Crystal  Symmetry  Method  Formation energy per atom [eV atom⁻¹]
La8Zn2Ge  C2/m  ML-DFT-r2SCAN  -0.3